A fitted model's guesses for possibly hypothetical materials (not calculations):

[ML-r2SCAN] (010) Bi7 Ce1 F40 Mg8 surface in C2: surface formation energy = 0.46 J/m^2
[ML-r2SCAN] Bi4 O11 V2 in Cm: average LTC at 300 K excluding isotope scattering, from r2SCAN Boltzmann transport calculations = 0.94 W/m-K
[ML-r2SCAN] tricopper silicide in Pmmn, neutral silicon vacancy (VSi), Si-rich: E_f = 1.09 eV
[ML-r2SCAN] (20-1) Mo1 O6 Zn3 surface in C2: surface formation energy = 0.73 J/m^2